Estimates, from a fitted model

For each compound: ML-estimated enthalpy of formation [eV per atom]; ML-estimated hardness H [GPa]; ML-estimated Debye temperature [kelvin]; ML-estimated highest phonon frequency [cm⁻¹]
Ce2SiO2 -2.81 7.4 332 497
magnesium selenate (MgSeO4) -1.67 4.85 482 976
P21/c K2LiBrO3 -1.31 1.24 262 747
ZnH2Cl2O -1.26 0.97 238 2241
K3Rb2N15 0.00 1.21 267 2001
Ti0.9Sc0.1C0.98 -0.95 28.8 905 685
Mn3Al2(GeO4)3 -2.44 12.2 607 877
Ba8Sn4Te15 -1.26 1.31 138 192
Zn6Pb2N3F11 -1.81 2.61 286 775
K3SbO4 -1.85 1.63 298 652
R-3c Rb3Lu2I9 -1.65 0.60 109 158
TlCsTe2 -0.66 0.69 114 156
TaIn2 -0.02 3.23 239 205
EuNi2 -0.29 3.32 239 213
Pt3C 0.12 4.34 226 612
Al2SiO4Cl2 -2.95 6.2 517 1099
Sc4Si4H2S15 -1.29 2.88 303 1172
Mo0.8Pt2.2 -0.23 3.92 321 194
P21/m HfWO5 -2.86 7.4 364 983
Si4Ni15 -0.39 5.9 423 363
Mo1.39Pt1.61 -0.31 6.2 399 226
Sm2Co3B9C2 -0.50 15.1 619 1136
Cd0.08Mg0.92O -2.95 8.4 802 586
Y0.9CoBi0.1O2.992 -2.54 13.3 519 676
Tl2Hg2O3 -0.55 1.32 122 600
Gd3.04Pr0.96Sb3 -1.22 2.89 210 180
AlTiCO5 -2.68 6.8 610 1502
La2Ni9Ga -0.32 5.3 352 288
P63/mcm Nb5Zn3 -0.11 6.3 366 294
Ba2O -1.90 1.23 124 232
Cs2HgCeBr6 -1.85 0.77 119 186
Yb4Mg4Si5 -0.55 4.80 317 342